{"compound": "copper(I) gallium oxide (CuGaO₂)", "space_group": "P6₃/mmc, #194", "method": "ML-r²SCAN+U shifted to the HSE06 gap", "589 nm refractive index": 2.23}
{"compound": "Ca₂Bi₂O₅", "space_group": "Ima2, #46", "method": "ML-r²SCAN shifted to the HSE06 gap", "589 nm refractive index": 2.30}
{"compound": "Ga₂GeTe", "space_group": "P-4m2, #115", "method": "ML-r²SCAN+rVV10 shifted to the HSE06 gap", "589 nm refractive index": 4.51}
{"compound": "Rb₂KUCl₆", "space_group": "Fm-3m, #225", "method": "ML-r²SCAN+U shifted to the HSE06 gap", "589 nm refractive index": 1.64}